Machine-learning estimates, not calculations

The S_{O}-Ba_{Al} associate in alpha-aluminium oxide (R-3c, no. 167) was studied in surrogate HSE06 (remark: shallow levels aren't counted), where its (+1/-1) thermodynamic transition level above the valence band edge equals 2.7 eV.

As on Si's site next to Sn on Si's site in β-Si3N4 (P63/m) was studied in ML-HSE06 (remark: shallow levels aren't counted), where its (-1/-3) thermodynamic transition level above the valence band edge equals 4.63 eV.

The Au_{Si}-Ag_{Si} associate in diamond cubic elemental silicon (Fd-3m, no. 227) was studied in surrogate HSE06 (remark: shallow levels aren't counted), where its (0/-1) thermodynamic transition level above the valence band edge equals 0.69 eV.

Within estimated HSE06, the Hf_{Ga}-Br_{P} associate in 3C-gallium(III) phosphide (remark: shallow levels aren't counted) is found to have a (0/-1) thermodynamic transition level above the valence band edge of 2.17 eV.